Crystal  Method  Remark  Work of separation [J/m²]
CaF2 (110) covered by cubic C (110)  ML-r2SCAN+rVV10  this method failed a lab check  0.40
CoSi (110) covered by TbAs (100)  ML-r2SCAN+rVV10  this method failed a lab check  1.61